Surrogate-model predictions

Q: What does ML-HSE06 give for the nearest-neighbour pair of a single I atom replacing O and an extra H atom between lattice sites in monoclinic HfO2 (remark: shallow levels aren't counted)?
A: The +6/+4 thermodynamic level (from VBM) is 0.21 eV.